Machine-learning estimates, not calculations

{"formula": "rutile TiO2", "sg": "P42/mnm", "case": "Te_O-V_O pair", "xc": "ML-estimated HSE06", "remark": "shallow levels aren't counted", "ε(+6/+4) − E_V [eV]": 0.91}
{"formula": "wurtzite GaN", "case": "potassium atom at an interstitial site beside titanium at a gallium site", "xc": "surrogate HSE06", "remark": "shallow levels aren't counted", "+2/+1 level, VBM-referenced [eV]": 2.31}
{"formula": "4H-SiC", "case": "Sr substituting for Si as a nearest neighbour of substitutional P on the C site", "xc": "ML-estimated HSE06", "remark": "shallow levels aren't counted", "position of the +1/0 level above the VBM [eV]": 0.96}
{"formula": "α-quartz SiO2", "case": "Ca_Si substitutional defect with one P atom in place of a host Si atom as its nearest neighbour", "xc": "estimated HSE06", "remark": "shallow levels aren't counted", "0/-1 ionization level above the VBM [eV]": 2.32}
{"formula": "o-HfO2", "sg": "Pca21", "case": "N at an O site beside B at a Hf site", "xc": "ML-estimated HSE06", "remark": "shallow levels aren't counted", "+4/+3 ionization level above the VBM [eV]": 1.41}
{"formula": "zinc-blende CdTe", "case": "Cl substituting for Te and a single Be interstitial side by side", "xc": "surrogate HSE06", "remark": "shallow levels aren't counted", "position of the +3/+1 level above the VBM [eV]": 0.95}
{"formula": "zircon (ZrSiO4)", "case": "complex of an extra, interstitial Cl atom and a H interstitial", "xc": "estimated HSE06", "remark": "shallow levels aren't counted", "+2/+1 level relative to the VBM [eV]": 2.91}
{"formula": "β-Ga2O3", "case": "Mg on Ga's site next to interstitial Ni", "xc": "surrogate HSE06", "remark": "shallow levels aren't counted", "transition level above valence band (+1/0) [eV]": 3.02}
{"formula": "HfZrO4", "sg": "Pc", "case": "lutetium substituting for zirconium beside substitutional carbon on the oxygen sublattice, an ordered alloy", "xc": "surrogate HSE06", "remark": "shallow levels aren't counted", "E(+5/+3) − E_VBM [eV]": 2.62}
{"formula": "bulk 2H-WS2", "case": "substitutional Te on the S site directly beside Zr on the W sublattice", "xc": "surrogate HSE06", "remark": "shallow levels aren't counted", "transition level above valence band (0/-1) [eV]": 0.25}
{"formula": "silicon", "case": "Te on Si's site next to interstitial Mn", "xc": "ML-estimated HSE06", "remark": "shallow levels aren't counted", "thermodynamic +2/+1 level above the valence band [eV]": 0.3}
{"formula": "wurtzite BeO", "case": "I on O's site next to N on O's site", "xc": "ML-HSE06", "remark": "shallow levels aren't counted", "thermodynamic +2/+1 level above the valence band [eV]": 1.44}
{"formula": "alpha-Al2O3", "sg": "R-3c", "case": "interstitial N atom as a nearest neighbour of the Be_Al substitutional defect", "xc": "ML-HSE06", "remark": "shallow levels aren't counted", "ε(0/-1) referenced to the valence band edge [eV]": 3.63}
{"formula": "β-Si3N4", "sg": "P63/m", "case": "vacancy of N next to interstitial Mn", "xc": "surrogate HSE06", "remark": "shallow levels aren't counted", "+2/+1 thermodynamic level (from VBM) [eV]": 1.19}
{"formula": "baddeleyite (ZrO2)", "case": "substitutional molybdenum on the zirconium sublattice paired with the zirconium vacancy", "xc": "ML-HSE06", "remark": "shallow levels aren't counted", "(-2/-3) level measured from the valence band maximum [eV]": 3.7}
{"formula": "wurtzite AlN", "case": "missing Al atom beside In at an Al site", "xc": "estimated HSE06", "remark": "shallow levels aren't counted", "energy of the -1/-2 transition above the valence band top [eV]": 2.43}
{"formula": "bixbyite In2O3", "case": "beryllium at an indium site paired with carbon at an oxygen site", "xc": "ML-estimated HSE06", "remark": "shallow levels aren't counted", "transition level above valence band (+5/+3) [eV]": 1.94}
{"formula": "diamond-cubic Ge", "case": "first-neighbour pair formed by substitutional Mg on the Ge site and substitutional Al on the Ge site", "xc": "ML-estimated HSE06", "remark": "shallow levels aren't counted", "energy of the 0/-1 transition above the valence band top [eV]": 0}
{"formula": "c-BAs", "case": "first-neighbour pair formed by one F atom in place of a host As atom and the Ag_B substitutional defect", "xc": "ML-HSE06", "remark": "shallow levels aren't counted", "-1/-2 ionization level above the VBM [eV]": 1.66}
{"formula": "CaF2", "sg": "Fm-3m", "case": "nearest-neighbor pair of a Be atom occupying a Ca site and Ba at a Ca site", "xc": "estimated HSE06", "remark": "shallow levels aren't counted", "location of ε(+2/+1) above the valence band edge [eV]": 0.8}
{"formula": "bixbyite Sc2O3", "case": "substitutional Br on the O site as a nearest neighbour of Cl at an interstitial site", "xc": "estimated HSE06", "remark": "shallow levels aren't counted", "+3/+2 level, VBM-referenced [eV]": 0.21}
{"formula": "quartz-type GeO2", "case": "vacancy on the Ge sublattice in the first coordination shell of substitutional K on the Ge site", "xc": "surrogate HSE06", "remark": "shallow levels aren't counted", "position of the 0/-1 level above the VBM [eV]": 1.96}
{"formula": "sinoite (Si2N2O)", "case": "C on the N site paired with a Cu interstitial", "xc": "estimated HSE06", "remark": "shallow levels aren't counted", "transition level above valence band (+1/0) [eV]": 1.83}
{"formula": "C-type Y2O3", "case": "Mo on Y's site next to interstitial H", "xc": "ML-predicted HSE06", "remark": "shallow levels aren't counted", "transition level above valence band (-1/-2) [eV]": 5.28}